Machine-learning estimates, not calculations

ML-HSE06 run on sphalerite ZnTe, Mg on Zn's site next to a vacancy of Zn finished: binding energy (positive if they attract) (between neutral defects) = 0.21 eV
surrogate HSE06 run on zinc-blende ZnS, vacant S site paired with interstitial Ni finished: binding energy (positive if they attract) (v_S(+2) + Ni_i(0) → v_S–Ni_i(+2)) = 0.69 eV
ML-predicted HSE06 run on diamond, indium substituting for carbon next to substitutional oxygen on the carbon sublattice finished: binding energy (positive if they attract) (In_C(-1) + O_C(+1) → In_C–O_C(0)) = 4.97 eV
ML-HSE06 run on zinc-blende SiGe, arsenic substituting for silicon paired with an I_Ge substitution, an ordered alloy finished: neutral binding energy = 0.96 eV
estimated HSE06 run on diamond-cubic Ge (space group Fd-3m), C_Ge-Zn_Ge pair finished: neutral binding energy = 0.4 eV
ML-HSE06 run on monoclinic ZrO2, Zr at an interstitial site immediately neighbouring the S-on-O substitution (remark: shallow levels aren't counted) finished: position of the +4/+3 level above the VBM = 3.25 eV
ML-estimated HSE06 run on rhombohedral LaAlO3, nearest-neighbour configuration of substitutional As on the La site and Mg substituting for La (remark: shallow levels aren't counted) finished: E(-1/-3) − E_VBM = 3.95 eV
surrogate HSE06 run on beta-Ga2O3 (space group C2/m), silicon in place of one oxygen atom paired with a hydrogen atom at an interstitial site finished: fixed-charge binding energy (q = -1) = 1.83 eV